Machine-learning estimates, not calculations

Task: estimate the ML-estimated r²SCAN+rVV10 result for Pnnm CrB4(001) on P63/mmc Ta2GaC(0001).
Answer: work per unit area to separate the interface into two free surfaces 5.4 J/m²

Q: What does ML-estimated r²SCAN+rVV10 give for Zr(0001)/SrGa₂Te₄(010) (remark: this method failed a lab check: work of separation)?
A: The work per unit area to separate the interface into two free surfaces is 1.4 J/m².

Q: What does ML-estimated r²SCAN+rVV10 give for RhSi(100)/Tb(0001)?
A: The work per unit area to separate the interface into two free surfaces is 3.7 J/m².

Task: estimate the ML-estimated r²SCAN+rVV10 result for I4/m Nb5Se4(110) on P-3m1 SrMg2Bi2(10-11) (remark: this method failed a lab check: work of separation).
Answer: work per unit area to separate the interface into two free surfaces 0.6 J/m²

Task: estimate the ML-estimated r²SCAN+rVV10 result for TeO₃(0001)/CaPtF₆(011̄2).
Answer: work per unit area to separate the interface into two free surfaces 0.4 J/m²

Q: What does ML-estimated r²SCAN+rVV10 give for WN(101̄0)/CrB(111)?
A: The work per unit area to separate the interface into two free surfaces is 2.4 J/m².

Task: estimate the ML-estimated r²SCAN+rVV10 result for Pt₂Si₃(0001)/InGaP₂(100) [zincblende (110)] (remark: this method failed a lab check: work of separation).
Answer: work per unit area to separate the interface into two free surfaces 1.3 J/m²

Task: estimate the ML-estimated r²SCAN+rVV10 result for Ag(001) on ZrO2(210) (polar orthorhombic hafnia structure) (remark: this method failed a lab check: a work of adhesion's change between two substrates).
Answer: reversible work per unit area to separate the interface into two free surfaces 0.9 J/m²

Q: What does ML-estimated r²SCAN+rVV10 give for HfTe₃(001)/Ni₃Se₂(101̄1)?
A: The work per unit area to separate the interface into two free surfaces is 0.6 J/m².

Task: estimate the ML-estimated r²SCAN+rVV10 result for the C-terminated W₂C(110)–Zn(0001) interface (remark: this method has passed no lab check, and failed one on pairs that react).
Answer: reversible work per unit area to separate the interface into two free surfaces 2 J/m²

Task: estimate the ML-estimated r²SCAN+rVV10 result for R-3c TeO3(0001) on Pnma BaBr2(001).
Answer: work per unit area to separate the interface into two free surfaces 1.2 J/m²

Q: What does ML-estimated r²SCAN+rVV10 give for LiF(100)/KNdS₂(101̄4)?
A: The work per unit area to separate the interface into two free surfaces is 0.4 J/m².

Q: What does ML-estimated r²SCAN+rVV10 give for HoHg(110)/SiO₂(001) [P4₁2₁2] (remark: this method failed a lab check: work of separation)?
A: The work per unit area to separate the interface into two free surfaces is 2.7 J/m².

Task: estimate the ML-estimated r²SCAN+rVV10 result for InF₃(101̄4)/GdAlO₃(100).
Answer: work per unit area to separate the interface into two free surfaces 3.1 J/m²

Task: estimate the ML-estimated r²SCAN+rVV10 result for MgS(100)/CaGeN₂(110).
Answer: work per unit area to separate the interface into two free surfaces 1.5 J/m²

Task: estimate the ML-estimated r²SCAN+rVV10 result for Fm-3m NbC(100) on R-3m NaRhO2(10-14) (remark: this method failed a lab check: work of separation).
Answer: work per unit area to separate the interface into two free surfaces 2.6 J/m²

Task: estimate the ML-estimated r²SCAN+rVV10 result for HfC(100)/AlB2-type YSi₂(101̄1).
Answer: work per unit area to separate the interface into two free surfaces 1.6 J/m²

Task: estimate the ML-estimated r²SCAN+rVV10 result for LaZn(110)/Cr₃C₂(001).
Answer: work per unit area to separate the interface into two free surfaces 3.2 J/m²

Task: estimate the ML-estimated r²SCAN+rVV10 result for R-3m RbNdO2(0001) on P42/mnm SnO2(100).
Answer: work per unit area to separate the interface into two free surfaces 0.7 J/m²

Q: What does ML-estimated r²SCAN+rVV10 give for Ni(111) on Sr-ended SrHfO3(010) (orthorhombic perovskite structure) (remark: this method failed a lab check: a work of adhesion's change between two substrates)?
A: The reversible work per unit area to separate the interface into two free surfaces is 1.3 J/m².

Task: estimate the ML-estimated r²SCAN+rVV10 result for Pm-3n Nb3Sn(111) on Pnma IrSi(010).
Answer: work per unit area to separate the interface into two free surfaces 3.9 J/m²

Q: What does ML-estimated r²SCAN+rVV10 give for the BeO(101̄0)–TiN(001) interface (remark: this method failed a lab check: a work of adhesion's change between two substrates)?
A: The reversible work per unit area to separate the interface into two free surfaces is 0.7 J/m².

Q: What does ML-estimated r²SCAN+rVV10 give for P-6m2 WN(10-12) on Fm-3m BaO(100) (remark: this method failed a lab check: work of separation)?
A: The work per unit area to separate the interface into two free surfaces is 1.7 J/m².

Task: estimate the ML-estimated r²SCAN+rVV10 result for Bi₂Te₃(0001)/BaO(100).
Answer: work per unit area to separate the interface into two free surfaces 0.3 J/m²

Task: estimate the ML-estimated r²SCAN+rVV10 result for MnIr(101)/ZrGe₂(010).
Answer: work per unit area to separate the interface into two free surfaces 3.6 J/m²

Task: estimate the ML-estimated r²SCAN+rVV10 result for Cmcm LaRh(010) on P63/mmc Os(10-10).
Answer: work per unit area to separate the interface into two free surfaces 3.3 J/m²

Q: What does ML-estimated r²SCAN+rVV10 give for HfC(100)/AlN(112̄0) (remark: this method failed a lab check: work of separation)?
A: The work per unit area to separate the interface into two free surfaces is 1.3 J/m².

Q: What does ML-estimated r²SCAN+rVV10 give for W₂B(001)/Sr₃Sn₂O₇(100) (remark: this method failed a lab check: work of separation)?
A: The work per unit area to separate the interface into two free surfaces is 1.7 J/m².

Task: estimate the ML-estimated r²SCAN+rVV10 result for Mo(110)/Pt₂Ge₃(001).
Answer: work per unit area to separate the interface into two free surfaces 3.6 J/m²

Q: What does ML-estimated r²SCAN+rVV10 give for HfO₂(001) [Pbca]/CdAs₂O₆(101̄0)?
A: The work per unit area to separate the interface into two free surfaces is 2.8 J/m².

Q: What does ML-estimated r²SCAN+rVV10 give for Cu₂ZnSnS₄(001)/Sr₂ZnN₂(001)?
A: The work per unit area to separate the interface into two free surfaces is 1.5 J/m².

Q: What does ML-estimated r²SCAN+rVV10 give for trigonal SiO₂(101̄0)/NiBr₂(0001)?
A: The work per unit area to separate the interface into two free surfaces is 0.2 J/m².